Values estimated by a neural network for materials that may not exist:

ML-r²SCAN run on La2ScZn3Sn4 in P-4m2, no. 115 finished: maximum Drude plasma frequency = 3.96 eV
ML-r2SCAN+rVV10 run on La7Y4Ga4P3 in P422, no. 89 finished: R at λ = 450 nm = 43.8 %
ML-r2SCAN+U+rVV10 run on rubidium cadmium tribromide in P6_3/mmc, no. 194 finished: Debye temperature from the first moment of the phonon density of states = 165 K
ML-r²SCAN run on LiNi16Si15 in Pm finished: cohesive energy per atom = 5.02 eV/atom